BaB2(P2O7)2 (P-6m2) was studied in ML-DFT (r2SCAN), where its elastic modulus c33 equals 120 GPa.